Estimated by a model fitted to DFT

Q: What does estimated r2SCAN+rVV10 give for Pb(001) on SnO(001) (litharge structure) (remark: this method failed a lab check: a work of adhesion's change between two substrates)?
A: The work of separation is 0.32 J/m².

Task: estimate the estimated r2SCAN+rVV10 result for Ti(0001) on Ta2O5(111) (B-type pentoxide structure) (remark: this method failed a lab check: a work of adhesion's change between two substrates).
Answer: work of separation 3.2 J/m²

Task: estimate the estimated r2SCAN+rVV10 result for cubic LuNiSb(100)/orthorhombic BaCeO3(010).
Answer: work of separation 1.9 J/m²

Task: estimate the estimated r2SCAN+rVV10 result for orthorhombic TiSi(110)/tetragonal TaO2(100).
Answer: work of separation 1.72 J/m²

Q: What does estimated r2SCAN+rVV10 give for P-3m1 Ag2F(01-11) on Fm-3m Al(100)?
A: The work of separation is 2.15 J/m².

Q: What does estimated r2SCAN+rVV10 give for hexagonal MgB2(10-10)/cubic CoSi(111)?
A: The work of separation is 4.08 J/m².

Task: estimate the estimated r2SCAN+rVV10 result for monoclinic Pd5B2(100)/orthorhombic Ir2Si(010).
Answer: work of separation 3.62 J/m²

Task: estimate the estimated r2SCAN+rVV10 result for Fe2P-type Pd2Si(10-10)/β-DyH2(111).
Answer: work of separation 2.85 J/m²

Task: estimate the estimated r2SCAN+rVV10 result for a film of CuAu(101) on SrF2(110) (fluorite structure) (remark: this method failed a lab check: a work of adhesion's change between two substrates).
Answer: work of separation 0.46 J/m²

Task: estimate the estimated r2SCAN+rVV10 result for La(111) on Ta2B(101) (CuAl2 structure) (remark: this method has passed no lab check, and failed one on pairs that react).
Answer: work of separation 3.1 J/m²

Task: estimate the estimated r2SCAN+rVV10 result for hexagonal Mg(10-10)/anosovite-type Ta3N5(001) (remark: this method failed a lab check: work of separation).
Answer: work of separation 1.96 J/m²

Task: estimate the estimated r2SCAN+rVV10 result for cubic V3Ge(111)/rhombohedral MgPSe3(0001) (remark: this method failed a lab check: work of separation).
Answer: work of separation 3.05 J/m²

Task: estimate the estimated r2SCAN+rVV10 result for Pm-3m YPd3(111) on C2/c LuNbO4(110) (remark: this method failed a lab check: work of separation).
Answer: work of separation 1.43 J/m²

Q: What does estimated r2SCAN+rVV10 give for a film of Nb(110) on Nb2O5(110) (B-type pentoxide structure) (remark: this method failed a lab check: a work of adhesion's change between two substrates)?
A: The work of separation is 2.57 J/m².

Q: What does estimated r2SCAN+rVV10 give for face-centered cubic Au(100)/cubic YH2(111)?
A: The work of separation is 2.24 J/m².

Q: What does estimated r2SCAN+rVV10 give for 3C-Ag(111)/hexagonal CdS(0001)B (remark: this method failed a lab check: work of separation)?
A: The work of separation is 1.09 J/m².